| Crystal | Space group | System | Functional | Remark | Result |
|---|---|---|---|---|---|
| BiGaAl₂O₆ | C2/c | - | ML-r2SCAN+U | without LO-TO splitting | top optical phonon 879 cm-1 |
| Te₂Mo₅O₁₈ | Pnma | - | ML-r2SCAN+U | without LO-TO splitting | top optical phonon 1019 cm-1 |
| LiMn₂Cu₈Si | Cmcm | (110) face | ML-DFT (r2SCAN) | - | surface energy 1.44 J/m2 |
| K₃Nb₂O₆F | I4/mmm | - | ML-DFT (r2SCAN) | - | hole mass 2.34 m_e |